# Machine-learning estimates for known or invented materials (not calculations)

[ML-r²SCAN] gallium arsenide (001)/Sc₃In interface: specific interface energy γi = -1.63 J m-2
[ML-r²SCAN] monoclinic RhCa₂SrO₆ [P2₁/c, No. 14]: bulk modulus B = 109 GPa
[ML-r²SCAN+rVV10] melt-quenched amorphous Sn₃₀Ge₂₂Te₂S₄₆ (remark: a learned potential made the glass): energy of formation = -0.23 eV/atom
[ML-r²SCAN+rVV10] P42/mmc PtS(112) on Ia-3 Mg3P2(110) (remark: this method failed a lab check): work per unit area to separate the interface into two free surfaces = 1.70 J m-2